# Predictions of a model fitted to DFT for materials that may not exist

When Ho2 S5 Zr1 in Pnma (temperature: 300 K) is calculated with ML-r²SCAN, the volumetric heat capacity at constant volume is 1.86 MJ/(m³ K).
We ran ML-r2SCAN+U on In1 Mg1 O3 in Cmcm (temperature: 300 K) and found that its volumetric heat capacity at constant volume is 2.78 MJ/(m³ K).
When As1 P1 Sr3 in P2<sub>1</sub>/c (temperature: 300 K) is calculated with ML-r2SCAN+rVV10, the volumetric heat capacity at constant volume is 1.26 MJ/(m³ K).
When ordered MgSe<sub>0.5</sub>S<sub>0.5</sub> in R3m (temperature: 300 K) is calculated with ML-r2SCAN+rVV10, the volumetric heat capacity at constant volume is 1.53 MJ/(m³ K).
When Ac2 O7 Pd2 in Fd-3m (temperature: 300 K) is calculated with ML-r²SCAN, the volumetric heat capacity at constant volume is 2.42 MJ/(m³ K).
When Al2 As2 Ga6 In1 Se10 in P-1 (temperature: 300 K) is calculated with ML-r²SCAN, the volumetric heat capacity at constant volume is 1.48 MJ/(m³ K).
We ran ML-r²SCAN on Mg3Ti9O20 in P-3 (at 300 K) and found that its volumetric heat capacity at constant volume is 2.85 MJ/(m³ K).
We ran ML-r²SCAN on K7NaTh4F24 in P-62m (at 300 K) and found that its volumetric heat capacity at constant volume is 2.39 MJ/(m³ K).
We ran ML-r²SCAN on Al4 Ge1 Sb2 Te1 in I-42m (temperature: 300 K) and found that its volumetric heat capacity at constant volume is 1.34 MJ/(m³ K).
When Cu1 In1 La2 S4 in Cmcm (temperature: 300 K) is calculated with ML-r²SCAN, the volumetric heat capacity at constant volume is 1.53 MJ/(m³ K).
We ran ML-r²SCAN on Ba2 F2 O9 Ti4 in Pnma (temperature: 300 K) and found that its volumetric heat capacity at constant volume is 2.50 MJ/(m³ K).
When Gd2 Hf4 O9 S2 in R-3 (temperature: 300 K) is calculated with ML-r²SCAN, the volumetric heat capacity at constant volume is 2.34 MJ/(m³ K).
We ran ML-r²SCAN on Ag3NbO4 in P2/c (at 300 K) and found that its volumetric heat capacity at constant volume is 2.44 MJ/(m³ K).
We ran ML-r²SCAN on MgSbF5 in P21/c (at 300 K) and found that its volumetric heat capacity at constant volume is 2.61 MJ/(m³ K).
When F6 H2 Th1 in P-62m (temperature: 300 K) is calculated with ML-r²SCAN, the volumetric heat capacity at constant volume is 2.61 MJ/(m³ K).
When Al2 Ca1 Te2 in P6<sub>3</sub>/mmc (temperature: 300 K) is calculated with ML-r²SCAN, the volumetric heat capacity at constant volume is 1.29 MJ/(m³ K).